Machine-learning estimates for possibly hypothetical materials (not simulated directly)

[ML-r²SCAN+rVV10] BaRhTeAs [Cmcm]: ε″ (interband, 2 eV) = 11
[ML-r2SCAN meta-GGA] Nb12Al3Zn6Ga5 [Pm-3, #200]: inverse volume compressibility = 153 GPa